Learned estimates of DFT results for possibly hypothetical materials (not first-principles results):

[an ML model of the study of adsorption in HSE06+D4 (starting from r2SCAN's structures)] orthorhombic strontium aluminum boride (SrAl3B) [#65], (100)-oriented surface: energy change on sulfur adsorption using the HSE06 hybrid functional with Grimme's D4 dispersion = -2.83 eV
[an ML model of the study of adsorption in HSE06+D4 (starting from r2SCAN's structures)] monoclinic NaK6CsGe4Si4 (100) [#14]: energy change on oxygen adsorption using the HSE06 hybrid functional with Grimme's D4 dispersion = -0.12 eV
[ML-RPBE] trigonal Mn2V7SiRu14 (10-12) [#164]: E_ads(H) from RPBE = -0.70 eV
[ML-RPBE] Cs6Rb3AuO [Ama2], (110) surface: E_ads(N) from RPBE = 1.18 eV
[ML-RPBE] tetragonal magnesium zinc telluride (MgZn4Te5) [#119], (112)-oriented surface: ΔE_ads(CO) at the RPBE level = -0.37 eV
[ML-RPBE] hexagonal praseodymium platinum boride (PrPt2B) [#180], (11-21)-oriented surface: E_ads(H) from RPBE = -0.55 eV
[ML-RPBE] hexagonal zirconium arsenide (ZrAs) [#194], (10-11)-oriented surface: ΔE_ads(OOH) at the RPBE level = 1.56 eV
[ML-RPBE] rhombohedral potassium silver bromide (KAgBr3) [#167], (11-20)-oriented surface: E_ads(H) from RPBE = 0.01 eV
[ML-r2SCAN meta-GGA] WGa [P4/nmm], (201) surface: Ead of O using r²SCAN = -0.98 eV
[ML-RPBE] MnNi6Ge4O15 [R3], (10-11) surface: E_ads(Cl) from RPBE = -0.69 eV
[ML-RPBE] tetragonal TeO2 (110) [#136]: ΔE_ads(CO) at the RPBE level = -0.13 eV
[ML-RPBE] La4GaCBi [Cmcm], (010) surface: ΔE_ads(CH3) at the RPBE level = 0.56 eV
[an ML model of the study of adsorption in HSE06 (starting from r2SCAN's structures)] monoclinic lead titanium oxide (Pb2Ti3O8) [#12], (100)-oriented surface: energy of hydrogen adsorption with the Heyd–Scuseria–Ernzerhof (HSE06) functional = 0.45 eV
[ML-RPBE] monoclinic MgSb4Se7 (11-2) [#12]: ΔE_ads(COOH) at the RPBE level = 0.35 eV
[an ML model of the study of adsorption in HSE06 (starting from r2SCAN's structures)] monoclinic silver iridium oxide (Ag2Ir3O8) [#12], (010)-oriented surface: energy of hydrogen adsorption with the Heyd–Scuseria–Ernzerhof (HSE06) functional = -1.30 eV
[ML-r2SCAN meta-GGA] orthorhombic Mn-Sn compound Mn11Sn8 (100) [#62]: Ead of C using r²SCAN = 1.92 eV
[ML-RPBE] tetragonal Mn-Pt compound MnPt8 (301) [#139]: ΔE_ads(OH) at the RPBE level = 0.60 eV
[an ML model of the study of adsorption in HSE06+D4 (starting from r2SCAN's structures)] triclinic InY2Li3Te6O24 (010) [#1]: energy change on hydrogen adsorption using the HSE06 hybrid functional with Grimme's D4 dispersion = -1.69 eV
[ML-RPBE] Ca4Mg3AlRh16 [F-43m], (111) surface: ΔE_ads(OH) at the RPBE level = -0.87 eV
[an ML model of the study of adsorption in HSE06 (starting from r2SCAN's structures)] tetragonal Mo2As2C (001) [#87]: energy of hydrogen adsorption with the Heyd–Scuseria–Ernzerhof (HSE06) functional = -0.43 eV
[ML-r2SCAN meta-GGA] orthorhombic Nb-Ag compound NbAg (010) [#65]: Ead of F using r²SCAN = -0.57 eV
[ML-r2SCAN meta-GGA] orthorhombic Tb-Ni-In compound Tb2Ni2In (114) [#71]: ΔE_ads(CO) at the r²SCAN level = -2.16 eV
[ML-RPBE] tetragonal Li-La-Rh compound LiLa3Rh8 (301) [#139]: E_ads(S) from RPBE = -2.57 eV
[ML-RPBE] cubic Co-Ta-In compound Co2TaIn (111) [#225]: E_ads(N) from RPBE = -1.32 eV
[ML-RPBE] trigonal lithium rhodium germanide (Li2Rh3Ge) [#164], (0001)-oriented surface: ΔE_ads(OH) at the RPBE level = -0.48 eV
[ML-RPBE] orthorhombic In2MgK2Cs2As4 (131) [#49]: E_ads(H) from RPBE = 0.38 eV
[ML-r2SCAN meta-GGA] triclinic copper molybdenum oxide (Cu2Mo4O13) [#2], (010)-oriented surface: Ead of C using r²SCAN = 4.23 eV
[an ML model of the study of adsorption in HSE06 (starting from r2SCAN's structures)] Pd2Cu2GaAl3 [P21], (100) surface: energy of oxygen adsorption with the Heyd–Scuseria–Ernzerhof (HSE06) functional = -0.38 eV
[ML-RPBE] tetragonal ScTe2Sn (111) [#123]: E_ads(H) from RPBE = 0.32 eV
[ML-RPBE] orthorhombic strontium platinum antimonide (Sr3Pt4Sb4) [#71], (100)-oriented surface: E_ads(S) from RPBE = -1.34 eV
[ML-r2SCAN meta-GGA] Co2Ni2MgGe6 [R3m], (10-14) surface: Ead of S using r²SCAN = -1.42 eV
[ML-RPBE] rhombohedral GaHf8C3N4 (01-12) [#166]: E_ads(N) from RPBE = -1.01 eV